We used a machine-learned model to estimate what the named method would give for every value below; these are not calculations or measurements. Some random noise has been added.

Evaluating the pair binding energy (neutral charge states, negative if unbound) for Si containing a single Na interstitial and one Sc atom in an interstitial position as nearest neighbours with ML-estimated HSE06 gives 0.91 eV.
The short answer is that the ML-estimated HSE06 interstitial detachment energy (cost of moving the added interstitial far from the cluster, all species neutral) for a vacancy decorated with two Be on adjacent substitutional sites in germanium after capturing interstitial Pd is 3.28 eV.
With the ML-estimated HSE06 functional, the interstitial detachment energy (cost of moving the added interstitial far from the cluster, all species neutral) for an interstitial W atom bound to the vacancy-centred SnV cluster in Si (Fd-3m) works out to 2.9 eV.
The interstitial binding energy (relative to the existing neutral cluster and a distant neutral interstitial, positive if bound) that ML-estimated HSE06 assigns to the defect in germanium made by adding the S_i defect to the Bi4V cluster is about 0.5 eV.
Within the ML-estimated HSE06 approximation, the interstitial binding energy (relative to the existing neutral cluster and a distant neutral interstitial, positive if bound) for an extra W atom between lattice sites bound to a monovacancy with four B substituted in its first shell in germanium takes the value about 4.8 eV.
